{"formula": "monoclinic Au3TaMn", "sg": "C2/m", "xc": "ML-r2SCAN meta-GGA", "solar absorptance of an opaque sample [%]": 41}
{"formula": "tetragonal NbNi2Ru", "sg": "P4/mmm", "xc": "ML-r2SCAN meta-GGA", "solar absorptance of an opaque sample [%]": 35}
{"formula": "Mg2Pt9Si", "sg": "P4/mmm", "xc": "ML-r2SCAN meta-GGA", "solar absorptance of an opaque sample [%]": 37}
{"formula": "hexagonal Co15Ga", "sg": "P-6m2", "xc": "ML-r2SCAN meta-GGA", "solar absorptance of an opaque sample [%]": 30}